To the reader: each result here is what a machine-learned model estimates the named functional would give, not a calculation or measurement. Some random noise has been added.

The estimated r²SCAN relaxed separation work for Ni (111) on ZrO2 (100) (polar orthorhombic hafnia structure) with C at a dose of 5.2e14 cm^-2 where the two meet (remark: not checked against measurements) is 0.83 J/m2.
[estimated r²SCAN] The segregation energy per dopant atom for the Hf2Cu (relaxed from COD 1524980)/Ge (100) heterointerface hosting one Pt atom in an interstitial position (remark: an idealized interface) is about -1.82 eV.
Next is interstitial Ag next to interstitial B in diamond cubic Si (Fd-3m), where estimated HSE06 puts the binding energy Eb (neutral pair from neutral constituents, energy cost of separating the pair) at 1.3 eV.
If estimated r²SCAN is used for Pd (001) on Si3N4 (0001) (β-silicon nitride structure) with 8.0e14 atoms/cm² of P where the two meet (remark: not checked against measurements), the resulting relaxed separation work (lower of the values for leaving the impurity on the film or on the substrate) is 0.87 J/m2.
Going by estimated r²SCAN, the best-site segregation energy (interface minus semiconductor interior) for one B atom in an interstitial position at the junction of VGe2 and SiGe (100) (remark: an idealized interface) should be -3.6 eV.
For Y on the La site next to C on the La site in A-lanthanum sesquioxide, the estimated HSE06 pairing energy (isolated defects minus complex) for neutral defects is -0.8 eV.
Here the separation energy per unit area (after relaxation, impurity kept on the side that minimizes the energy) for Sn (100) bonded to WSi2 (001) (molybdenum disilicide structure) with 7.8 atoms/nm² of O in between (remark: this method has passed no lab check, and failed one on pairs that react) is given by estimated r²SCAN+rVV10 as 1.6 J/m2.
System: the Ti (0001)/TiB (210) (FeB structure) junction incorporating 0.94 ML of Al (remark: this method has passed no lab check, and failed one on pairs that react); functional: estimated r²SCAN+rVV10; relaxed adhesion energy (work per area to split the interface, minimized over which surface keeps the impurity): 3.8 J/m2.
The estimated HSE06 result for the pair binding energy (neutral defects, isolated defects minus complex) of Sn_Ge–B_Ge in zinc-blende SiGe (alloy with ordered site occupancy) is about 0.2 eV.
Note on the Nb-Fe pair (Nb_Ce–Fe_i) in fluorite cerium dioxide: pair binding energy (neutral defects, energy released on pairing) with estimated HSE06 is 2.1 eV.
For a system consisting of the interface between Ag (111) and RuO2 (101) (rutile structure) containing a sheet density of 1.2e15 B atoms per cm² (remark: this method has passed no lab check, and failed one on pairs that react), the estimated r²SCAN+rVV10 interfacial work of separation (both surfaces relaxed, impurity retained by the one that binds it more strongly) is about 1.3 J/m2.
